ML-HSE06 + SOC gives the Sn₀.₁₂₅Si₀.₈₇₅/Ge₀.₁₈₇₅Si₀.₈₁₂₅ heterojunction, strained to Si₀.₂₅Ge₀.₇₅ (001) (remark: this method failed a lab check) a hole barrier from the first layer into the second of 0.0 eV.
ML-DFT-r2SCAN gives Hf₂SiN₄ (Pmma) a predicted band gap of 0.1 eV.